Surrogate-model predictions

At the surrogate r2SCAN+rVV10 level, P63/mmc Ru(0001) on P63/mmc Ta4AlC3(0001) shows a work of separation of 5.8 J m-2.

According to surrogate r2SCAN+rVV10, a ScSb(100)/Co₂MnGe(111) stack has a work of separation of 2.73 J m-2.